Rough figures, taken from calculations and perturbed at random.

Going by approximate r2SCAN, the three-dimensional diffusion barrier (upper limit) for F migration by the vacancy mechanism in BeO (P63mc, wurtzite, on O's site, paired with a vacancy of O, charge +1) (remark: At the highest saddle the closed shell isn't the lowest electronic state) should be 5.45 eV.
The predicted E<sub>b</sub> for (Zn<sub>Al</sub>-Zr<sub>Al</sub>)<sup>+1</sup> from Zn<sub>Al</sub><sup>0</sup> + Zr<sub>Al</sub><sup>+1</sup> (positive if bound) for a Zn-on-Al substitution complexed with a Zr-on-Al substitution in alpha-Al<sub>2</sub>O<sub>3</sub> (R-3c, No. 167), using approximate HSE06, is about 0.2 eV.
Going by approximate HSE06, the (-1/-2) defect level below the bottom of the conduction band for a B-on-Si substitution complexed with antisite Si on the Hf sublattice in zircon-type HfSiO<sub>4</sub> should be about 1.3 eV.
Approximate HSE06 E<sub>b</sub> for neutral pair from neutral constituents (positive if bound) for Y on Hf's site next to Y on Hf's site in monoclinic HfO2 (P21/c): 0.10 eV.
Our approximate PBE0 estimate of the E<sub>b</sub> for (Ti<sub>In</sub>-V<sub>In</sub>)<sup>+2</sup> from Ti<sub>In</sub><sup>+1</sup> + V<sub>In</sub><sup>+1</sup> (positive if bound) for a Ti-on-In substitution complexed with a vacancy on the In sublattice in c-In<sub>2</sub>O<sub>3</sub> (remark: the host may rearrange around Ti_In–v_In(+2); the host may rearrange around v_In(+1)) is about 0.42 eV.
Note on a C-on-As substitution complexed with a vacancy on the Al sublattice in zinc-blende AlAs (remark: C_As–v_Al can rearrange into a lower defect; v_Al can rearrange into a lower defect): E<sub>b</sub> for (C<sub>As</sub>-V<sub>Al</sub>)<sup>-1</sup> from C<sub>As</sub><sup>-1</sup> + V<sub>Al</sub><sup>0</sup> (positive if bound) with approximate r2SCAN is about -0.5 eV.
This section concerns P in place of Ge or Si at the interface of Si0.5Ge0.5 on Si(110) (1.19×10¹⁴ per cm²) (remark: the alloy is an ordered stand-in), whose energy difference ΔE for Si-site substitution in bulk-like Si, measured from the main interface site in approximate r2SCAN is about -0.02 eV.
